## In5AgTe4Se4 [P-42m]
ML-r2SCAN+rVV10 and r2SCAN results
elastic constant (C13): 23 GPa

## HfAl3Na3S8 [R-3m]
ML-r2SCAN results
distance to the next valence band: 0.00 eV

## Al4MgGa3Sr2 [P-4m2]
ML-r2SCAN results
permittivity at 633 nm (ε2): 30

## Ti2TaTe [P4/mmm]
ML-r2SCAN results
states at Fermi level with spin-orbit coupling: 0.7 per eV per atom

## CdMg15S16 [P-42m]
ML-r2SCAN results
Young's modulus: 58 GPa

## Pt2CrNb3 [P4/mmm]
ML-r2SCAN results
states at Fermi level with spin-orbit coupling: 0.8 per eV per atom

## V2AuTe4 [P3m1]
ML-r2SCAN+rVV10 results
interband ε2 (2 eV): 12

## AlScLu [I4/mmm]
ML-r2SCAN results
states at Fermi level: 0.7 per eV per atom

## Zn9Al4Mn3Zr2 [Cm]
ML-r2SCAN results
interband ε2 (1 eV): 42

## TiCo2W2TaB3 [P4/nmm]
ML-r2SCAN results
largest atomic moment: 0.7 μB

## Bi4Cu6Ga2Sc23 [P21/m]
ML-r2SCAN results
lowest plasma frequency: 0.9 eV

## Zn2NbTa [P4/mmm]
ML-r2SCAN results
isochoric specific heat at 298 K: 0.23 J/(g K)

## Zn2YScAs2O2 [P4mm]
ML-r2SCAN results
largest clamped film e31f: 1.5 C/m²

## SrSc2F8 [I-42m]
ML-r2SCAN results
electron mass (in the ab plane): 12 m_e

## CaH2As2O7 [P21], at 300 K
ML-r2SCAN results
tunnelling percent of conductivity: 29

## InScGe [Cmcm]
ML-PBEsol results
net magnetic moment: 0.00 μB/atom

## CdYAsSe [R3m], (11-20) surface
ML-r2SCAN+rVV10 results
estimated gap at face: 1.3 eV

## Al2CaSiO6 [P2/c]
ML-r2SCAN+U results
Debye temperature of the mean phonon frequency: 920 K

## Sr2GaBi2 [Cmc21]
ML-r2SCAN+rVV10 results
interband ε2 (0.75 eV): 5.1

## amorphous Hf42Zr29Si29 oxynitride with 47% N
ML-r2SCAN+rVV10 results
remark: a learned potential made the glass
mean coordination of the cations: 5.4

## Al3NaK6Cs2P6 [P21], at 300 K
ML-r2SCAN+rVV10 results
median lifetime (heat carriers): 8 ps

## AuCsF6 [R-3]
ML-r2SCAN results
highest polar longitudinal frequency: 658 cm-1

## Bi4Te3Se3 [R3m]
ML-r2SCAN+rVV10 and r2SCAN results
highest polar longitudinal frequency: 168 cm-1

## amorphous tantalum aluminum oxynitride (Al/(Ta+Al) = 0.28, N/(N+O) = 0.46)
ML-r2SCAN+rVV10 results
remark: a learned potential made the glass
mean bond length: 1.99 Å

## IrFe3Nb2 [P63/mmc]
ML-r2SCAN results
lowest plasma frequency: 1.9 eV

## AlNi2Si4 [R-3m]
ML-r2SCAN results
states at Fermi level: 0.20 per eV per atom

## Ca2SbNiO6 [Imm2]
ML-r2SCAN results
highest longitudinal phonon frequency at gamma: 723 cm-1

## TmTh6Ga4Ge2Ir [Pmc21]
ML-r2SCAN results
interband ε2 (3 eV): 14

## CoZrScGe2 [C2/m]
ML-r2SCAN results
lowest plasma frequency: 1.6 eV

## As2S2O9 [P42/nmc]
ML-r2SCAN results
reflectance below the gap: 0.08

## Al4Ta4Si2C9 [P-3m1]
ML-r2SCAN results
longitudinal sound speed: 7.7 km/s

## Mg2Si2AsP3 [C2]
ML-HSE06 results
birefringence: 0.06